Task: estimate the ML-r2SCAN+rVV10 result for Tl4CaTe3 in I4/mcm (remark: without LO-TO splitting).
Answer: highest zone-center phonon frequency 158 cm-1

Q: What does ML-r2SCAN+rVV10 give for C<sub>16</sub>H<sub>15</sub>NO<sub>2</sub>S in P-1, no. 2 (remark: without LO-TO splitting)?
A: The highest zone-center phonon frequency is 3185 cm-1.

Q: What does ML-r2SCAN+rVV10 give for Al<sub>6</sub>Cd<sub>4</sub>Ga<sub>4</sub>Si<sub>2</sub>Te<sub>23</sub> in Pmmn, no. 59 (remark: without LO-TO splitting)?
A: The highest zone-center phonon frequency is 403 cm-1.

Task: estimate the ML-r²SCAN result for Ac<sub>2</sub>MgSnO<sub>6</sub> in R3, no. 146 (remark: without LO-TO splitting).
Answer: highest zone-center phonon frequency 666 cm-1

Q: What does ML-r²SCAN give for Ca<sub>2</sub>FeVO<sub>6</sub> in P-1, no. 2 (remark: without LO-TO splitting)?
A: The highest zone-center phonon frequency is 806 cm-1.

Task: estimate the ML-r²SCAN result for Al<sub>8</sub>Sn<sub>3</sub>Sb<sub>2</sub>As<sub>2</sub> in R3m, no. 160 (remark: without LO-TO splitting).
Answer: highest zone-center phonon frequency 374 cm-1

Q: What does ML-r²SCAN give for Mg<sub>2</sub>InVO<sub>6</sub> in R3, no. 146 (remark: without LO-TO splitting)?
A: The highest zone-center phonon frequency is 745 cm-1.

Q: What does ML-r²SCAN give for CsRbGa2As2O7 in Imm2 (remark: without LO-TO splitting)?
A: The highest zone-center phonon frequency is 885 cm-1.

Q: What does ML-r²SCAN give for K5Rb2Sm3F16 in C2/m (remark: without LO-TO splitting)?
A: The highest zone-center phonon frequency is 432 cm-1.

Task: estimate the ML-r²SCAN result for Ruddlesden-Popper Ca<sub>3</sub>Ti<sub>2</sub>O<sub>7</sub> (remark: without LO-TO splitting).
Answer: highest zone-center phonon frequency 784 cm-1

Q: What does ML-r2SCAN0 give for monoclinic Fe2 K1 Mo2 Na1 O10 in C2/c, #15 (remark: without LO-TO splitting)?
A: The highest zone-center phonon frequency is 985 cm-1.

Q: What does ML-r²SCAN give for BaC<sub>2</sub> (barium dicarbide) in C2/c, no. 15 (remark: without LO-TO splitting)?
A: The highest zone-center phonon frequency is 1869 cm-1.

Task: estimate the ML-r²SCAN result for Nd<sub>7</sub>Sn<sub>7</sub>B<sub>2</sub>Sb<sub>7</sub>O<sub>10</sub> in P6<sub>3</sub>mc, no. 186 (remark: without LO-TO splitting).
Answer: highest zone-center phonon frequency 1060 cm-1

Task: estimate the ML-HSE result for Co<sub>4</sub>NiPdC<sub>12</sub> in P4/mmm, no. 123 (remark: without LO-TO splitting).
Answer: highest zone-center phonon frequency 1612 cm-1

Task: estimate the ML-r2SCAN+rVV10 result for PaO(BO<sub>3</sub>) in P3<sub>2</sub>12, no. 153 (remark: without LO-TO splitting).
Answer: highest zone-center phonon frequency 1269 cm-1

Task: estimate the ML-r2SCAN+rVV10 result for Sb<sub>2</sub>SiS<sub>5</sub> in Cc, no. 9 (remark: without LO-TO splitting).
Answer: highest zone-center phonon frequency 567 cm-1

Task: estimate the ML-PBEsol+U result for VAlO<sub>4</sub> in Pnma, no. 62 (remark: without LO-TO splitting).
Answer: highest zone-center phonon frequency 1013 cm-1

Q: What does ML-r2SCAN+U give for Ag<sub>3</sub>MnO<sub>4</sub> in C2/c, no. 15 (remark: without LO-TO splitting)?
A: The highest zone-center phonon frequency is 742 cm-1.

Q: What does ML-r²SCAN give for BiScSn<sub>6</sub>O<sub>16</sub> in C2/m, no. 12 (remark: without LO-TO splitting)?
A: The highest zone-center phonon frequency is 746 cm-1.

Q: What does ML-r²SCAN give for Ti2Nb3S4 in C2/m (remark: without LO-TO splitting)?
A: The highest zone-center phonon frequency is 387 cm-1.

Task: estimate the ML-r2SCAN+rVV10 result for Sc<sub>7</sub>Te<sub>10</sub> in R32, no. 155 (remark: without LO-TO splitting).
Answer: highest zone-center phonon frequency 255 cm-1

Task: estimate the ML-r²SCAN result for Bi2CuInO6 in C2/m (remark: without LO-TO splitting).
Answer: highest zone-center phonon frequency 610 cm-1

Q: What does ML-r²SCAN give for AcNb12Al2N9 in Cmc21 (remark: without LO-TO splitting)?
A: The highest zone-center phonon frequency is 655 cm-1.

Task: estimate the ML-r²SCAN result for NaInMgWO<sub>6</sub> in P2<sub>1</sub>, no. 4 (remark: without LO-TO splitting).
Answer: highest zone-center phonon frequency 856 cm-1